Machine-learning estimates for materials that may not exist:

| Compound | Space group | System | Functional | Result |
|---|---|---|---|---|
| monoclinic Ca₂PdAu | #11 | - | ML-DFT-r2SCAN | Debye temperature θD 220 K |
| rhombohedral SrAl₁₀O₁₆ | #160 | T = 300 K | ML-DFT-r2SCAN | lattice contribution to the thermal diffusivity 2.1 mm²/s |